# Estimates from a network trained on simulations for materials that may not exist (not simulated directly)

LuAlO3 (P21/c), (010) surface by ML-r2SCAN -> IP 6.3 eV
Se4As2O13(20-1) surface (C2) by ML-r2SCAN -> IP 7.9 eV
ordered Cd0.25Zn0.75Se(102) surface (I-42m) by ML-r²SCAN+rVV10 -> IP 6.0 eV
NaIO2(0001) surface (P63/mmc) by ML-r2SCAN -> IP 4.4 eV
Sc2Mg2O5(01-1) surface (P-1) by ML-r2SCAN -> IP 5.8 eV
Nb2LaO6F(001) surface (P1) by ML-r2SCAN -> IP 7.8 eV
AlGa2AgLi2Te6(112) surface (I-42d) by ML-r2SCAN -> IP 5.5 eV
VCaAs2O7(100) surface (P21/c) by ML-r2SCAN -> IP 5.7 eV
Al4Cu3PS6(01-15) surface (R3) by ML-r²SCAN+rVV10 -> IP 5.3 eV
Hf3Ca2S8(31-1) surface (C2/m) by ML-r2SCAN -> IP 6.2 eV
Ca3SiO(11-20) surface (R-3m) by ML-r2SCAN -> IP 1.9 eV
Ag2MgGeS4(001) surface (I-42m) by ML-r2SCAN -> IP 5.4 eV
Tl2RbSeF(120) surface (Pna21) by ML-r2SCAN -> IP 3.9 eV
AuMgF6(22-1) surface (C2/c) by ML-r2SCAN -> IP 8.6 eV
MnY3O8 (R-3m), (01-15) surface by ML-r2SCAN -> IP 6.2 eV
MgSrSi(101) surface (Pnma) by ML-r2SCAN -> IP 2.4 eV
Tl4Si2Te5Se(-241) surface (P-1) by ML-r²SCAN+rVV10 -> IP 4.9 eV
MnMgLi5N4(001) surface (Pmmn) by ML-r²SCAN+rVV10 -> IP 2.8 eV
V4RbO10F(010) surface (Cm) by ML-r2SCAN -> IP 7.0 eV
Zn3WN4 (I41/amd), (103) surface by ML-r2SCAN -> IP 5.0 eV
In2RaF8(11-1) surface (C2/m) by ML-r2SCAN -> IP 8.9 eV
OsAlLa2O6(21-1) surface (P21/c) by ML-r2SCAN -> IP 4.2 eV
CuTb2CsSe4(101) surface (Cmcm) by ML-r2SCAN (remark: 4f levels left out) -> IP 4.2 eV
MgCd3Te4 (I-42m), (102) surface by ML-r²SCAN+rVV10 -> IP 5.7 eV
Sc2PdO4(221) surface (P4/ncc) by ML-r2SCAN -> IP 5.1 eV
AlMo(PO4)3 (P21/c), (001) surface by ML-r2SCAN -> IP 8.3 eV
ordered In0.5Ga0.5As(11-20) surface (R3m) by ML-r²SCAN+rVV10 -> IP 5.1 eV
RbGdSiC4N8(001) surface (I-4) by ML-r²SCAN+rVV10 -> IP 5.4 eV
YSb3Se6 (Pmn21), (110) surface by ML-r2SCAN -> IP 5.5 eV
La2Si7C5N4F2(100) surface (Cmc21) by ML-r2SCAN -> IP 5.6 eV
TiCdSrO4(001) surface (P4/nmm) by ML-r²SCAN+rVV10 -> IP 4.8 eV
KGaTe2 (Fdd2), (010) surface by ML-r²SCAN+rVV10 -> IP 4.6 eV